Rough figures, taken from calculations and perturbed at random

formula & symmetry & system & theory & result \\
\hline
zinc-blende indium(III) phosphide & F$\bar{4}$3m, #216 & C-O pair (CP–OP) & approximate HSE & pairing energy (neutral pair from neutral constituents, positive if bound) 1.81 eV \\
HfZrO4 & Pc & C on O's site next to Sc on Hf's site, an ordered alloy & approximate HSE & pairing energy (C$_\text{O}^{×}$ + Sc$_\text{Hf}$′ -> (C$_\text{O}$–Sc$_\text{Hf}$)′, positive if bound) -0.02 eV \\